Estimated by a model fitted to DFT

hexagonal TiSe (10-10)/orthorhombic Si2CN4 (100) was studied in ML-r²SCAN+rVV10 (remark: this method failed a lab check: work of separation), where its work of separation equals 1.2 J/m².
cubic PaN (111)/rhombohedral KErS2 (0001) was studied in ML-r²SCAN+rVV10 (remark: this method failed a lab check: work of separation), where its work of separation equals 0.39 J/m².
Within ML-r²SCAN+rVV10, tetragonal Pd4Se (001)/cubic Cr (100) is found to have a work of separation of 3.93 J/m².
Within ML-r²SCAN+rVV10, cubic Pd (111)/rhombohedral InSe (0001) (remark: this method failed a lab check: work of separation) is found to have a work of separation of 1.07 J/m².
cubic Ca (110)/orthorhombic LaAsTe (001) was studied in ML-r²SCAN+rVV10 (remark: this method failed a lab check: work of separation), where its work of separation equals 1.39 J/m².
cubic TmAu (111)/trigonal SrMg2As2 (10-11) was studied in ML-r²SCAN+rVV10 (remark: this method failed a lab check: work of separation), where its work of separation equals 1.42 J/m².
rock salt-type NbN (110) covered by La (111) was studied in ML-r²SCAN+rVV10 (remark: this method has passed no lab check, and failed one on pairs that react), where its work of separation equals 3.31 J/m².
Within ML-r²SCAN+rVV10, cubic ThRh3 (111)/cubic PrB6 (111) is found to have a work of separation of 3.9 J/m².
Within ML-r²SCAN+rVV10, cubic Ti3InN (100)/orthorhombic V2B3 (010) is found to have a work of separation of 6.6 J/m².
Within ML-r²SCAN+rVV10, W (110) (Pm-3n)/tetragonal InGaSb2 (112) [zincblende (110)] (remark: this method failed a lab check: work of separation) is found to have a work of separation of 2.65 J/m².
orthorhombic Cs2S3 (010)/cubic Sr3BiN (110) was studied in ML-r²SCAN+rVV10, where its work of separation equals 0.54 J/m².
orthorhombic PtGe (101)/cubic Fe (110) was studied in ML-r²SCAN+rVV10, where its work of separation equals 3.66 J/m².
Within ML-r²SCAN+rVV10, hexagonal Er (0001)/cubic Yb (110) is found to have a work of separation of 1.87 J/m².
orthorhombic Co2Si (001)/hexagonal Ru7B3 (10-10) was studied in ML-r²SCAN+rVV10, where its work of separation equals 5.19 J/m².
cubic Mo (100)/tetragonal TiAl3 (001) was studied in ML-r²SCAN+rVV10, where its work of separation equals 4.23 J/m².
orthorhombic Ir2Si (001)/orthorhombic Ag3Sn (100) was studied in ML-r²SCAN+rVV10, where its work of separation equals 2.53 J/m².